Surrogate-model predictions

Task: estimate the surrogate HSE06 result for Be on Hf's site next to C on Hf's site in ferroelectric orthorhombic HfO2 (remark: shallow levels aren't counted).
Answer: ε(-4/-6) − E_V 5.42 eV